Calculated results with some random noise added

Within approximate HSE06, F on S's site next to a vacancy of Mo in molybdenite (MoS2) [P63/mmc] (remark: v_Mo(-3) may not be converged) is found to have a binding energy when E_F lies at the conduction band's bottom of 2.22 eV.

N on O's site next to N on O's site in crystalline InGaZnO4, with Ga and Zn ordered in rows was studied in approximate HSE06 (remark: N_O–N_O(+3) may not be converged), where its binding energy (positive if they attract) (Fermi level at mid-gap) equals 1.54 eV.

Within approximate HSE06, O at an interstitial site adjacent to the Y_Al substitutional defect in α-Al2O3 is found to have an energy gain upon Y_Al(+1) + O_i(+1) → Y_Al–O_i(+2) of 0.51 eV.

Within approximate HSE06, substitutional N on the O site in the first coordination shell of one N atom in place of a host O atom in anatase TiO2 (remark: a level of N_O–N_O may be missing) is found to have a binding energy (positive if they attract) (N_O(-1) + N_O(+5) → N_O–N_O(+4)) of 4.21 eV.

N on the O site beside a F_O substitution in zircon, ZrSiO4 was studied in approximate HSE06, where its association energy for F_O(+1) + N_O(+1) → F_O–N_O(+2) equals -0.11 eV.

O on N's site next to interstitial H in zinc-blende BN was studied in approximate HSE06, where its binding energy with the Fermi level at the valence band's top equals -0.43 eV.

Within approximate HSE06, the nearest-neighbour configuration of substitutional N on the O site and substitutional N on the O site in zincite (ZnO) is found to have a binding energy associated with N_O(-1) + N_O(0) → N_O–N_O(-1) of 0.91 eV.

A nearest-neighbor pair of a vacant O site and a W_Hf substitution in HfZrO4 [Pc] (an ordered alloy) was studied in approximate HSE06, where its pair binding energy for a Fermi level at mid-gap equals 0.26 eV.

Within approximate HSE06, a nearest-neighbor pair of a fluorine atom at an interstitial site and platinum in place of one silicon atom in silicon is found to have an energy lowering upon pairing, Pt_Si(-1) + F_i(+1) → Pt_Si–F_i(0) of 0.98 eV.

The 1NN complex of the H interstitial with Sn at a site normally held by In in c-In2O3 was studied in approximate HSE06, where its charge-conserving binding energy for Sn_In(+1) + H_i(+1) → Sn_In–H_i(+2) equals -0.13 eV.

Within approximate HSE06, substitutional Te on the As site paired with substitutional Te on the As site at nearest-neighbour distance in In0.5Ga0.5As, with In and Ga in alternate (001) planes (the real alloy is mostly random) is found to have a binding energy with the Fermi level at mid-gap of -0.53 eV.

Within approximate HSE06, a F interstitial beside a Zr_Si substitution in α-quartz SiO2 (remark: Zr_Si–F_i can rearrange into a lower defect; F_i can rearrange into a lower defect) is found to have a binding energy (positive if they attract) (between neutral defects) of 0.94 eV.

Within approximate HSE06, a complex of B at a Si site and C in place of one Si atom in β-Si3N4 is found to have a binding energy of the complex formed via B_Si(-1) + C_Si(-1) → B_Si–C_Si(-2) of -0.37 eV.

Within approximate HSE06, the B_C-H_i complex in 3C-SiC is found to have a fixed-charge binding energy (q = 0) of 2.22 eV.

The nearest-neighbour configuration of a single H interstitial and the As_Ga substitutional defect in zinc-blende GaAs was studied in approximate HSE06, where its neutral-state association energy equals 1.53 eV.

Within approximate HSE06, the Al_Si-H_i pair in sinoite (Si2N2O) is found to have a reaction energy gain for Al_Si(0) + H_i(+1) → Al_Si–H_i(+1) of 0.51 eV.

P on Si's site next to a vacancy of Hf in HfSiO4 [I41/amd] was studied in approximate HSE06 (remark: the host may rearrange around P_Si–v_Hf(+1); P_Si–v_Hf can rearrange into a lower defect), where its binding energy (positive if they attract) (P_Si(+1) + v_Hf(0) → P_Si–v_Hf(+1)) equals 0.85 eV.

Within approximate HSE06, substitutional magnesium on the hafnium sublattice next to an extra, interstitial hydrogen atom in monoclinic HfO2 is found to have a binding energy when E_F lies at mid-gap of 1.19 eV.

Within approximate HSE06, a complex of a N_O substitution and substitutional nitrogen on the oxygen sublattice in cubic Sc2O3 [Ia-3] is found to have a binding energy for N_O(-1) + N_O(-1) → N_O–N_O(-2) of -0.16 eV.

Within approximate HSE06, a nearest-neighbor pair of an As atom occupying a B site and As at a B site in cubic BAs is found to have a defect-pair binding energy for As_B(0) + As_B(+1) → As_B–As_B(+1) of 0.13 eV.

Zn substituting for Cu directly beside the N_O substitutional defect in Cu2O [Pn-3m] was studied in approximate HSE06, where its binding energy of the 0 complex equals 1.03 eV.

The nearest-neighbour configuration of a single F interstitial and N substituting for O in monoclinic ZrO2 was studied in approximate HSE06 (remark: N_O–F_i(0) can rearrange into a lower defect; N_O–F_i can rearrange into a lower defect; F_i can rearrange into a lower defect), where its binding energy (positive if they attract) (N_O(+1) + F_i(-1) → N_O–F_i(0)) equals 1.27 eV.

A complex of N at a site normally held by O and interstitial H at nearest-neighbour separation in rhombohedral LaAlO3 [R-3c] was studied in approximate HSE06, where its binding energy of the complex formed via N_O(-1) + H_i(+1) → N_O–H_i(0) equals 1.34 eV.

Within approximate HSE06, a single C atom replacing N paired with Be occupying one Al site at nearest-neighbour distance in wurtzite AlN [P63mc] (remark: Be_Al–C_N(+6) can rearrange into a lower defect; Be_Al–C_N(+6) may not be converged; C_N(+5) may not be converged) is found to have a reaction energy gain for Be_Al(0) + C_N(+5) + h⁺ → Be_Al–C_N(+6) of 4.03 eV.